Machine-learning estimates, not calculations

VNi3(112) (I4/mmm)/Ge2Sb2Te5(0001) (P-3m1) stack by estimated r²SCAN+rVV10 (remark: this method failed a lab check: work of separation) -> separation work 1.79 J m-2
P42/mnm MoO2(001) on Pm-3m Ca3PN(110) by estimated r²SCAN+rVV10 (remark: this method failed a lab check: work of separation) -> separation work 1.77 J m-2
Fm-3m YSe(100) on P42/mnm SnO2(110) by estimated r²SCAN+rVV10 (remark: this method failed a lab check: work of separation) -> separation work 2.57 J m-2
LaYO3(100) (Pnma)/ScNiSb(110) (F-43m) stack by estimated r²SCAN+rVV10 -> separation work 1.94 J m-2
VN(001) (rock salt type) covered by Ti(0001) by estimated r²SCAN+rVV10 (remark: this method has passed no lab check, and failed one on pairs that react) -> ideal work of separation (W_sep) 3.91 J m-2
YGa2(11-20) (P6/mmm)/TiSi2(010) (Cmcm) stack by estimated r²SCAN+rVV10 -> separation work 2.81 J m-2
Cc Ga2Se3(010) on Fm-3m KH(110) by estimated r²SCAN+rVV10 -> separation work 1.18 J m-2
Ho(10-10) (P6_3/mmc)/HfSi2(001) (Cmcm) stack by estimated r²SCAN+rVV10 -> separation work 3.1 J m-2
TaC(110) (rock salt type) covered by Ni(111) by estimated r²SCAN+rVV10 (remark: this method has passed no lab check, and failed one on pairs that react) -> ideal work of separation (W_sep) 4.65 J m-2
Fm-3m NaCl(100) on Pnma SrSnO3(010) by estimated r²SCAN+rVV10 -> separation work 1.17 J m-2
Pm-3m LaZn(110) on P6/mmm TaB2(10-11) by estimated r²SCAN+rVV10 -> separation work 2.57 J m-2
YCu5(10-10) (P6/mmm)/NbP(101) (I4_1md) stack by estimated r²SCAN+rVV10 -> separation work 3.34 J m-2